Q: What does ML-DFT-r2SCAN give for Ag₇In₄Zn₆Ba₈ (P3m1, #156)?
A: The predicted band gap is 0.00 eV.

Task: estimate the ML-vdW-DF3-opt2 result for V₃Se₂ (I4/mmm, #139).
Answer: predicted band gap 0.00 eV

Q: What does ML-DFT-r2SCAN give for ZnV₅ScO₁₃ (F4̄3m, #216)?
A: The predicted band gap is 0.19 eV.

Q: What does ML-r²SCANh give for Sn₈FeSr₇O₂₄ (P1, #1)?
A: The predicted band gap is 1.22 eV.

Task: estimate the ML-r²SCAN+rVV10 result for TlSc2InTe4 (R-3m).
Answer: predicted band gap 0.00 eV

Q: What does ML-DFT-r2SCAN give for RhPt₃ZrC (P6/mmm, #191)?
A: The predicted band gap is 0.00 eV.

Q: What does ML-DFT-r2SCAN give for Al₂Zn₂Ti₃ (I4/mmm, #139)?
A: The predicted band gap is 0.00 eV.

Q: What does ML-DFT-r2SCAN give for Zn₅Pr₈Se₆O₁₂ (P2₁/c, #14) (remark: 4f levels left out)?
A: The predicted band gap is 1.89 eV.